ML-DFT-r2SCAN gives RaW3O10 (P2_1/c) a vibrational free energy (1000 K) of -228 meV/atom.
ML-r²SCAN with HSE06's shift gives amorphous Si75Y25 oxynitride with 43% N (remark: a learned potential made the glass; this method failed a lab check) a refractive index at 633 nm of 1.86.
ML-DFT-r2SCAN gives Li2Mo2O7 (P-1) a hole density of states mass of 12 m_e.
ML-DFT-r2SCAN predicts that Ag6Au (R-3m) has a plasmonic quality −ε1/ε2 at 633 nm of 6.4.